Estimates for ideal, clean interfaces

With ML-r2SCAN+rVV10, we obtain for Pnma IrSi(011) on Pnma Ir3Si4(100) a work of separation of 3.84 J/m².
With ML-r2SCAN+rVV10, we obtain for the tetragonal MoO2 (100)/rhombohedral CdCN2 (01-12) interface (remark: this method failed a lab check: work of separation) a work of separation of 0.56 J/m².
Calculations on Fm-3m RbI(100) on R-3c LaAlO3(01-12) with ML-r2SCAN+rVV10 yield a work of separation of 0.75 J/m².
With ML-r2SCAN+rVV10, we obtain for the B1 NdS (100)/tetragonal CuAu (110) interface a work of separation of 1.66 J/m².
With ML-r2SCAN+rVV10, we obtain for Y(0001) on Zr-ended Zr2SnC(0001) (211 MAX structure) (remark: this method has passed no lab check, and failed one on pairs that react) a work of separation of 2.67 J/m².
With ML-r2SCAN+rVV10, we obtain for the CsCl-type VTc (110)/B3 AlSb (110) interface (remark: this method failed a lab check: work of separation) a work of separation of 2.75 J/m².
With ML-r2SCAN+rVV10, we obtain for the β-DyH2 (111)/rosiaite-type PbSb2O6 (11-20) interface (remark: this method failed a lab check: work of separation) a work of separation of 2.87 J/m².
With ML-r2SCAN+rVV10, we obtain for the monoclinic NbSb2 (001)/cubic CoSi (110) interface a work of separation of 2.81 J/m².
Calculations on the tetragonal CoSn2 (110)/CaCu5-type YCo5 (11-21) interface with ML-r2SCAN+rVV10 yield a work of separation of 2.99 J/m².
With ML-r2SCAN+rVV10, we obtain for the trigonal ZrTe2 (0001)/cubic PtAl (111) interface a work of separation of 1.32 J/m².
Calculations on the hexagonal close-packed Lu (0001)/cubic Fe3O4 (111) interface with ML-r2SCAN+rVV10 yield a work of separation of 3.57 J/m².
With ML-r2SCAN+rVV10, we obtain for the cubic YPd3 (110)/cubic VN (100) interface a work of separation of 2.27 J/m².
With ML-r2SCAN+rVV10, we obtain for a Ta (110) coating on YVO4 (100) (remark: this method failed a lab check: a work of adhesion's change between two substrates) a work of separation of 1.76 J/m².
Calculations on P21/c Co2Al9(001) on Fm-3m LaSe(100) with ML-r2SCAN+rVV10 yield a work of separation of 1.69 J/m².
With ML-r2SCAN+rVV10, we obtain for a Cu (001) coating on CoSi2 (111) (remark: this method has passed no lab check, and failed one on pairs that react) a work of separation of 3.27 J/m².
With ML-r2SCAN+rVV10, we obtain for the AlB2-type ThNi2 (10-10)/trigonal Ag2BaS2 (10-11) interface (remark: this method failed a lab check: work of separation) a work of separation of 1.64 J/m².
Calculations on the zinc-blende AgI (110)/trirutile ZnSb2O6 (100) interface with ML-r2SCAN+rVV10 yield a work of separation of 0.45 J/m².
With ML-r2SCAN+rVV10, we obtain for a Cr (110) coating on CeO2 (111) (remark: this method failed a lab check: a work of adhesion's change between two substrates) a work of separation of 2.81 J/m².
With ML-r2SCAN+rVV10, we obtain for the orthorhombic Y3Ge5 (010)/trigonal BaZnO2 (10-10) interface (remark: this method failed a lab check: work of separation) a work of separation of 1.85 J/m².
With ML-r2SCAN+rVV10, we obtain for the L12 PaIr3 (111)/cubic MgTe2 (100) interface (remark: this method failed a lab check: work of separation) a work of separation of 2.08 J/m².
Calculations on the tetragonal YSi2 (001)/tetragonal MnIr (110) interface with ML-r2SCAN+rVV10 yield a work of separation of 3.87 J/m².
With ML-r2SCAN+rVV10, we obtain for the hexagonal Zr (0001)/layered hexagonal MgMoN2 (0001) interface (remark: this method failed a lab check: work of separation) a work of separation of 2.17 J/m².
With ML-r2SCAN+rVV10, we obtain for the body-centered cubic Ta (110)/tetragonal WB (001) interface a work of separation of 5.58 J/m².
Calculations on the cubic LaSn3 (110)/tetragonal BaTiO3 (110) interface with ML-r2SCAN+rVV10 (remark: this method failed a lab check: work of separation) yield a work of separation of 1.26 J/m².